Estimated by a model fitted to DFT

Task: estimate the ML-r2SCAN+rVV10 result for the Pd2B(010) [Pnnm]/CsAuCl3(112) [I4/mmm] interface (remark: this method failed a lab check: work of separation).
Answer: interfacial work of separation 1.04 J m⁻²

Task: estimate the ML-r2SCAN+rVV10 result for the Mo3Ga(100) [Pm-3n]/SrTe(100) [Fm-3m] interface (remark: this method failed a lab check: work of separation).
Answer: interfacial work of separation 1.58 J m⁻²

Q: What does ML-r2SCAN+rVV10 give for the TaN(10-11) [P-62m]/Rb2PtS2(001) [Immm] interface (remark: this method failed a lab check: work of separation)?
A: The interfacial work of separation is 0.46 J m⁻².

Task: estimate the ML-r2SCAN+rVV10 result for the Ni3Ge(100) [Pm-3m]/BaNiO3(11-20) [P63/mmc] interface (remark: this method failed a lab check: work of separation).
Answer: interfacial work of separation 2.06 J m⁻²